Estimated by a model fitted to DFT

1. baddeleyite-type hafnium dioxide, complex of a Ni interstitial and F replacing O: ML-estimated HSE (remark: shallow levels aren't counted) transition level below conduction band (+1/0) 0.71 eV